Machine-learning estimates, not calculations

Compound, Space group, System, Method, Remark, Result
h-BN, -, interstitial iron complexed with boron-site sodium, surrogate HSE06 hybrid DFT, -, pair binding energy (isolated defects minus complex) for Na_B[−2] + Fe_i[0] → (Na_B-Fe_i)[−2] 1.68 eV
alpha-Al2O3, "R-3c, no. 167", interstitial iron complexed with oxygen-site carbon, estimated HSE06 hybrid DFT, shallow levels aren't counted, (−2/−1) level relative to the valence band maximum 6.23 eV
tetragonal ZrO2, -, "helium diffusing interstitially, charge state 0", ML-predicted r2SCAN meta-GGA, -, migration barrier 1.3 eV
ZnTe, -, "tantalum diffusing interstitially, charge state +3", ML-HSE06 hybrid DFT, -, migration barrier 1.6 eV
quartz (SiO2), "P3221, no. 154", silicon-site zinc complexed with oxygen-site selenium, surrogate HSE06 hybrid DFT, -, pair binding energy (isolated defects minus complex) for Se_O[+1] + Zn_Si[+1] → (Se_O-Zn_Si)[+2] 5.61 eV
HfZrO4, Pc, "vacancy of Zr next to interstitial O, an ordered alloy", ML-estimated HSE06 hybrid DFT, shallow levels aren't counted, (−2/0) level relative to the valence band maximum 1.8 eV
β-Ga2O3, C2/m, B on Ga's site next to interstitial O, surrogate HSE06 hybrid DFT, shallow levels aren't counted, (+1/+2) level relative to the valence band maximum 0.6 eV
AlN, -, aluminum-site sodium complexed with aluminum-site lanthanum, ML-estimated HSE06 hybrid DFT, shallow levels aren't counted, (0/+1) level relative to the valence band maximum 0.73 eV
Si, -, interstitial fluorine complexed with interstitial copper, ML-predicted HSE06 hybrid DFT, -, pair binding energy (isolated defects minus complex) for Cu_i[+1] + F_i[+1] → (Cu_i-F_i)[+2] -0.2 eV
CdTe, -, interstitial carbon complexed with cadmium-site antimony, surrogate HSE06 hybrid DFT, -, pair binding energy (isolated defects minus complex) for neutral defects 0.44 eV
orthorhombic Si2N2O, -, "argon diffusing interstitially, charge state -2", ML-r2SCAN meta-GGA, -, migration barrier 1.11 eV
4H-SiC, -, interstitial sodium complexed with silicon-site tellurium, surrogate HSE06 hybrid DFT, shallow levels aren't counted, (−1/0) level relative to the valence band maximum 3.13 eV
rhombohedral TaLiO3, -, "antimony diffusing interstitially, charge state +3", ML-predicted r2SCAN meta-GGA, -, migration barrier 1.93 eV
alpha-BeO, -, oxygen-site nitrogen complexed with beryllium-site lithium, surrogate HSE06 hybrid DFT, shallow levels aren't counted, (−1/0) level's depth below the conduction band minimum 7.06 eV
rhombohedral AlLaO3, -, aluminum-site magnesium complexed with lanthanum-site germanium, surrogate HSE06 hybrid DFT, -, pair binding energy (isolated defects minus complex) for Ge_La[−1] + Mg_Al[−1] → (Ge_La-Mg_Al)[−2] 0.13 eV
c-BAs, -, interstitial chlorine complexed with boron-site hafnium, ML-predicted HSE06 hybrid DFT, shallow levels aren't counted, (+1/+2) level relative to the valence band maximum 0.48 eV
cubic ZnS, -, sulfur-site selenium complexed with zinc-site niobium, estimated HSE06 hybrid DFT, -, pair binding energy (isolated defects minus complex) for EF at the VBM -0.02 eV
bixbyite Y2O3, -, "oxygen-vacancy-assisted migration of oxygen-site sulfur, charge state 0", ML-estimated r2SCAN meta-GGA, -, migration barrier 2.4 eV
GaN, -, native gallium interstitial complexed with interstitial beryllium, ML-HSE06 hybrid DFT, -, pair binding energy (isolated defects minus complex) for Be_i[+2] + Ga_i[+3] → (Be_i-Ga_i)[+5] -2.05 eV
rutile TiO2, "P42/mnm, no. 136", titanium-site niobium complexed with titanium-site hafnium, estimated HSE06 hybrid DFT, shallow levels aren't counted, (0/+1) level relative to the valence band maximum 3.15 eV
InP, -, indium-site rhenium complexed with phosphorus-site fluorine, ML-estimated HSE06 hybrid DFT, -, pair binding energy (isolated defects minus complex) for F_P[0] + Re_In[0] → (F_P-Re_In)[0] 0.86 eV
GaAs, -, arsenic-site phosphorus complexed with antisite arsenic on the gallium sublattice, surrogate HSE06 hybrid DFT, -, pair binding energy (isolated defects minus complex) for neutral defects 0.44 eV
rutile GeO2, P42/mnm, Cl on O's site next to Na on Ge's site, ML-HSE06 hybrid DFT, -, pair binding energy (isolated defects minus complex) for Cl_O[+1] + Na_Ge[−3] → (Cl_O-Na_Ge)[−2] 1.83 eV
GaP, -, gallium-site magnesium complexed with gallium-site aluminum, estimated HSE06 hybrid DFT, -, pair binding energy (isolated defects minus complex) for EF at midgap 0.01 eV
fluorite-type CoSi2, -, silicon-vacancy-assisted migration of silicon-site tin, estimated r2SCAN meta-GGA, -, migration barrier 2.3 eV
zircon-type HfSiO4, -, silicon-site barium complexed with oxygen-site arsenic, ML-HSE06 hybrid DFT, shallow levels aren't counted, (+3/+4) level relative to the valence band maximum 1.41 eV
antiferrodistortive TiSrO3, -, oxygen-site fluorine complexed with oxygen-site fluorine, ML-predicted HSE06 hybrid DFT, -, pair binding energy (isolated defects minus complex) for F_O[+1] + F_O[+1] → (F_O-F_O)[+2] -0.15 eV
2H-MoS2, P63/mmc, C on S's site next to Zr on Mo's site, ML-HSE06 hybrid DFT, -, pair binding energy (isolated defects minus complex) for C_S[0] + Zr_Mo[−2] + h⁺ → (C_S-Zr_Mo)[−1] 0.6 eV
C, Fd-3m, Au on C's site next to N on C's site, ML-estimated HSE06 hybrid DFT, -, pair binding energy (isolated defects minus complex) for Au_C[−1] + N_C[0] → (Au_C-N_C)[−1] 4.62 eV
rutile SnO2, "P42/mnm, no. 136", interstitial carbon complexed with oxygen-site selenium, surrogate HSE06 hybrid DFT, -, pair binding energy (isolated defects minus complex) for Se_O[0] + C_i[+4] → (Se_O-C_i)[+4] 0.37 eV
CuAu-I ordered InGaAs2, P-4m2, "C on As's site next to W on In's site, an ordered alloy", surrogate HSE06 hybrid DFT, -, pair binding energy (isolated defects minus complex) for C_As[−1] + W_In[+3] → (C_As-W_In)[+2] 0.86 eV
zinc-blende GaSb, F-43m, vacancy of Sb next to interstitial C, surrogate HSE06 hybrid DFT, -, pair binding energy (isolated defects minus complex) for V_Sb[−1] + C_i[0] → (V_Sb-C_i)[−1] 2.06 eV